{"formula": "glassy (Si0.79Ti0.21)O2", "xc": "an ML model of a learned potential", "density (d) [g/cm^3]": 2.37}